According to ML-HSE06 + SOC, the In0.5Al0.1875Ga0.3125As–In0.0625Al0.9375As0.9375Sb0.0625 heterointerface on a (110) In0.125Ga0.875P substrate (remark: this method failed a lab check) has a conduction band offset of In0.0625Al0.9375As0.9375Sb0.0625 with respect to In0.5Al0.1875Ga0.3125As of 0.04 eV.

At the ML-HSE06 + SOC level, the InxGa1−xP (x = 0.25)–AlAs heterointerface on a (110) AlAs0.4375P0.5625 substrate (remark: this method failed a lab check) shows a conduction band offset of AlAs with respect to In0.25Ga0.75P of -0.43 eV.